Machine-learning estimates, not calculations

{"formula": "bcc Nb(110)/hexagonal NbB2(0001)", "xc": "ML-estimated r2SCAN+rVV10", "interfacial work of separation [J m⁻²]": 6.2}
{"formula": "hexagonal NbAu2(10-11)/orthorhombic ScGe(111)", "xc": "ML-estimated r2SCAN+rVV10", "interfacial work of separation [J m⁻²]": 2.6}
{"formula": "P63/mmc Ti(10-10) on Fm-3m SnTe(100)", "xc": "ML-estimated r2SCAN+rVV10", "remark": "this method failed a lab check: work of separation", "interfacial work of separation [J m⁻²]": 2.5}
{"formula": "cubic ScPt3(111)/layered LiNbO2(0001)", "xc": "ML-estimated r2SCAN+rVV10", "remark": "this method failed a lab check: work of separation", "interfacial work of separation [J m⁻²]": 1.5}
{"formula": "orthorhombic Sc2S3(001)/perovskite GdGaO3(100)", "xc": "ML-estimated r2SCAN+rVV10", "interfacial work of separation [J m⁻²]": 1.4}
{"formula": "orthorhombic Cr3C2(001)/double perovskite Ca3WO6(010)", "xc": "ML-estimated r2SCAN+rVV10", "remark": "this method failed a lab check: work of separation", "interfacial work of separation [J m⁻²]": 2.3}
{"formula": "hexagonal Dy(10-11)/hexagonal Mg(0001)", "xc": "ML-estimated r2SCAN+rVV10", "interfacial work of separation [J m⁻²]": 1.7}
{"formula": "cubic BaMoO3(110)/rutile CoF2(100)", "xc": "ML-estimated r2SCAN+rVV10", "remark": "this method failed a lab check: work of separation", "interfacial work of separation [J m⁻²]": 1.9}